Predictions of a model fitted to DFT.

* a-Si0.86Al0.14O0.809N0.747: ML-r2SCAN with HSE06's shift (remark: a learned potential made the glass; this method failed a lab check) estimated optical band gap (Tauc) 5.24 eV
* amorphous Zr92B8 oxynitride with 23% N: ML-r2SCAN with HSE06's shift (remark: a learned potential made the glass; this method failed a lab check) estimated optical band gap (Tauc) 3.59 eV